# Properties predicted by machine learning

[ML-r²SCAN+U+rVV10] Sr2(SO3)Cl2 (P21/m): CBM effective mass = 2.15 m_0
[ML-GGA-PBEsol] BaSiC3 (11-26) surface (P6/mmm): specific surface energy = 0.69 J/m2
[ML-r²SCAN] a-SiO2 with a MgZn metal gate (remark: a learned potential made the glass; this method failed a lab check): Φ_m,eff = 3.47 eV
[ML-r²SCAN] ZnLa2SrGe (I-4m2): bare plasma frequency ω_pl = 2.23 eV